All values below are estimates from a machine-learned model of what the named method would give, not calculations or measurements. Some random noise has been added.

The relaxed interfacial work of separation that ML-r2SCAN assigns to the Ru(0001)/B-type pentoxide-type Nb2O5(111) interface after the addition of 0.75 ML of N (remark: not checked against measurements) is 0.1 J/m².
Checked the ML-r2SCAN work of separation after relaxation for MnP-type PdSi(011) coated with Re(0001), with B at a dose of 3.2e14 cm^-2 at the boundary (remark: not checked against measurements) and got 3.1 J/m2.
For Sc(0001) in contact with TiSi-ended Mn5Si3-type Ti5Si3(0001) across an interface containing O at 0.94 monolayer coverage (remark: this method has passed no lab check, and failed one on pairs that react), the relaxed separation work at the ML-r2SCAN+rVV10 level of theory is 1.74 J/m2.
According to ML-r2SCAN, the interfacial work of separation (both surfaces relaxed, impurity retained by the one that binds it more strongly) for the Re(0001)/rutile-type TiO2(101) interface with 3.0 atoms/nm² of H (remark: not checked against measurements) equals 1.3 J/m².
What does ML-r2SCAN+rVV10 give for the relaxed work of separation (impurity left on the energetically preferred surface) of an overlayer of Cr(110) on rock salt-type KCl(110) with Ti at a dose of 3.6e14 cm^-2 at the buried interface (remark: this method failed a lab check: a work of adhesion's change between two substrates)? 1.0 J/m².
The relaxed adhesion energy (work per area to split the interface, minimized over which surface keeps the impurity) for the Cr(110)/NbN(110) (rock salt structure) interface with 7.3 atoms/nm² of O (remark: this method has passed no lab check, and failed one on pairs that react), according to ML-r2SCAN+rVV10, is 1.9 J/m².
The ML-r2SCAN value of the relaxed interfacial work of separation for Au(111) on O-ended PtCoO2(0001) (delafossite structure) with an amount of N equivalent to 0.14 ML where the two meet (remark: not checked against measurements) is 0.6 J/m².
For Pb(111) bonded to HfGeO4(112) (scheelite structure) with Cl at 3.9 atoms per nm² in between (remark: not checked against measurements), we find the ML-r2SCAN relaxed work of separation (cost per unit area of detaching the film, with the impurity on the more favourable face) to be 1.1 J/m².
Note on the Fe(110)/SrF2(111) (fluorite structure) interface after the addition of an amount of Cl equivalent to 1/3 ML (remark: this method failed a lab check: a work of adhesion's change between two substrates): work of separation with ML-r2SCAN+rVV10 is 0.5 J/m².
For the interface between Pt(111) and B-ended aluminium diboride-type TiB2(0001) containing 9.0 atoms of C per square nanometre (remark: not checked against measurements), we find the ML-r2SCAN interfacial work of separation to be 2.0 J/m2.
When Ag(111) deposited over Zr at a coverage of 2/3 ML on tetragonal zirconia-type HfO2(101) (remark: not checked against measurements) is treated with ML-r2SCAN, the work of separation (relaxed separated slabs minus the joined interface, per unit area, with the impurity on its preferred side) is 2.74 J/m2.
If ML-r2SCAN+rVV10 is used for a film of Mo(110) on HfO2(101) (tetragonal zirconia structure) with 10.4 O atoms per square nanometre at the interface (remark: this method failed a lab check: a work of adhesion's change between two substrates), the resulting work of separation after relaxation is 1.76 J/m².
